## VS3 (C2/m), T/K = 300
ML-r2SCAN+rVV10 results
thermal diffusivity α (lattice only): 4.3 mm²/s

## Tm2O2Te (P-3m1), at 300 K
ML-r2SCAN meta-GGA results
thermal diffusivity α (lattice only): 4.8 mm²/s

## ZnCdSe2 (P1), T/K = 300
ML-r2SCAN meta-GGA results
thermal diffusivity α (lattice only): 2.73 mm²/s

## Cs6OH4 (R-3c), T/K = 300
ML-r2SCAN+rVV10 results
thermal diffusivity α (lattice only): 0.60 mm²/s

## MgMnSc4S8 (R3m), T/K = 300
ML-r2SCAN meta-GGA results
thermal diffusivity α (lattice only): 2.81 mm²/s

## Bi14Te13Se8 (R-3), at 300 K
ML-r2SCAN+rVV10 results
thermal diffusivity α (lattice only): 0.86 mm²/s

## Na2O (Fm-3m), at 300 K
ML-r2SCAN+rVV10 results
thermal diffusivity α (lattice only): 4.1 mm²/s

## Ca2La6NiO12 (I-43m), T/K = 300
ML-r2SCAN+U results
thermal diffusivity α (lattice only): 0.81 mm²/s

## Mg3Nb2O8 (P2/m), at 300 K
ML-r2SCAN meta-GGA results
thermal diffusivity α (lattice only): 3.22 mm²/s

## PbSiSe3 (Pnma), T/K = 300
ML-r2SCAN+rVV10 results
thermal diffusivity α (lattice only): 0.60 mm²/s

## BiRhS (P213), T/K = 300
ML-r2SCAN meta-GGA results
thermal diffusivity α (lattice only): 8.6 mm²/s

## Cs3Rb2Ce5Si5S20 (C2/m), at 300 K
ML-r2SCAN+rVV10 results
thermal diffusivity α (lattice only): 0.49 mm²/s

## NaBSe2 (P-1), at 300 K
ML-r2SCAN+rVV10 results
thermal diffusivity α (lattice only): 0.44 mm²/s

## AgCuZnMoTe4 (I-4), at 300 K
ML-r2SCAN+rVV10 results
thermal diffusivity α (lattice only): 1.43 mm²/s

## MgZn3Se4 (P-4m2), T/K = 300
ML-r2SCAN+rVV10 results
thermal diffusivity α (lattice only): 8.1 mm²/s

## MnCoP2O7 (P21/c), T/K = 300
ML-r2SCAN+U results
thermal diffusivity α (lattice only): 0.91 mm²/s

## Sr2Ni7F18 (P-1), T/K = 300
ML-r2SCAN+U results
thermal diffusivity α (lattice only): 0.84 mm²/s

## K2P3V2O8(CO3) (P63/m), at 300 K
ML-r2SCAN+U results
thermal diffusivity α (lattice only): 0.84 mm²/s

## FeSiTeO6 (P-1), T/K = 300
ML-r2SCAN+U results
thermal diffusivity α (lattice only): 4.1 mm²/s

## alpha-triberyllium dinitride, T/K = 300
ML-r2SCAN meta-GGA results
thermal diffusivity α (lattice only): 13.3 mm²/s

## TlScCr2O8 (C2), T/K = 300
ML-r2SCAN+U results
thermal diffusivity α (lattice only): 0.44 mm²/s

## Mg3In3SiPN8 (Pnma), T/K = 300
ML-r2SCAN meta-GGA results
thermal diffusivity α (lattice only): 5.1 mm²/s

## NiSiO3 (nickel metasilicate) (Pnma), T/K = 300
ML-r2SCAN+U results
thermal diffusivity α (lattice only): 4.5 mm²/s

## CsPuSnTeSe2 (C2/c), at 300 K
ML-r2SCAN+rVV10 results
thermal diffusivity α (lattice only): 0.58 mm²/s

## GaRuS4 (P2/c), T/K = 300
ML-r2SCAN meta-GGA results
thermal diffusivity α (lattice only): 3.41 mm²/s

## BiHfSbO6 (P-31c), T/K = 300
ML-r2SCAN meta-GGA results
thermal diffusivity α (lattice only): 1.22 mm²/s

## La2CoRhO6 (P21/c), T/K = 300
ML-r2SCAN+U results
thermal diffusivity α (lattice only): 1.57 mm²/s

## Cs6Mn2Mo3O16 (Pbcn), T/K = 300
ML-r2SCAN+U results
thermal diffusivity α (lattice only): 0.319 mm²/s

## Ba3MgO4 (R-3), T/K = 300
ML-r2SCAN+U results
thermal diffusivity α (lattice only): 0.87 mm²/s

## Ba3Mg2Fe(CO3)6 (P-1), at 300 K
ML-r2SCAN+U results
thermal diffusivity α (lattice only): 0.92 mm²/s

## MgV(NO3)2 (R-3), T/K = 300
ML-r2SCAN+U results
thermal diffusivity α (lattice only): 3.59 mm²/s

## Ca3MgPtO6 (R-3c), at 300 K
ML-r2SCAN+U results
thermal diffusivity α (lattice only): 1.60 mm²/s